Q: What does ML-r2SCAN+U shifted to the HSE06 gap give for BaCdF4 in Pmma?
A: The Vd is 76.

Q: What does ML-r²SCAN give for Co2PtSc3 in P4/mmm?
A: The σ_abs/V for a small spherical nanoparticle in water at λ = 700–1350 nm is 7.97 μm²/μm³.